| compound | symmetry | system | functional | remark | result |
|---|---|---|---|---|---|
| In(101) on KBr(110) (rock salt structure) | - | - | ML-r2SCAN+rVV10 with HSE06 band edges | - | Φ_Bn 2.18 eV |
| GaF3(0001) with a TiC(100) overlayer, fit 2 | - | - | ML-r2SCAN+rVV10 with HSE06 band edges | this method failed a lab check | Φ_Bn 1.88 eV |
| Mn2O2(SO4) | No. 160 | - | ML-r2SCAN+U | - | shear modulus G 24.4 GPa |
| BeHf4Th2Cl12 | No. 2 | neutral point defect Va_Cl, Cl-rich growth conditions | ML-r2SCAN+rVV10 | - | E_form 4.65 eV |
| In2Si2O7(110) with a HfSi(001) overlayer | - | - | ML-r2SCAN+rVV10 with HSE06 band edges | this method failed a lab check | Φ_Bn 0.49 eV |
| La6In9As2Ir3Rh9 | No. 187 | - | ML-r²SCAN | - | compression modulus 117 GPa |
| HfN on AlAs(110) | - | - | ML-r²SCAN | - | interfacial energy γ 1.36 J m-2 |
| Ga0.125Al0.875Sb/Al0.875In0.125Sb heterostructure, strained to GaSb (001) | - | - | ML-HSE06 + spin-orbit coupling | this method failed a lab check | CBO (In0.125Al0.875Sb − Al0.875Ga0.125Sb) -0.01 eV |
| Mg13Si5Ge2 | No. 38 | interstitial Ge (Ge_i) diffusion, path: the easiest | ML-r2SCAN on a learned potential's paths | - | diffusion barrier 0.81 eV |
| amorphous Sb17Ge37S46 | - | - | ML-r²SCAN | a learned potential made the glass | low-frequency dielectric constant 19.3 |
| SnGePdPtS8 | No. 7 | - | ML-r2SCAN+rVV10 | - | electron effective mass m* 0.88 mₑ |
| BS | No. 148 | point defect H_i | ML-HSE06 | further charges may be stable | (0/1−) level relative to the valence band maximum 1.89 eV |
| Mg3Te2Se | No. 9 | point defect I_Te | ML-r2SCAN+rVV10 with HSE06 band edges | further charges may be stable | (1+/0) level relative to the valence band maximum 3.18 eV |
| V2Ga5 on top of Ge(110) | - | - | ML-r2SCAN with HSE06 band edges | this method failed a lab check | Φ_Bn 0.60 eV |
| Cu(111) on LaScO3(001) | - | - | ML-r2SCAN+rVV10 with HSE06 band edges | - | Φ_Bn 2.49 eV |
| CoGaCuO4 | P4122 | - | ML-HSE06 | - | estimated E_gap 2.35 eV |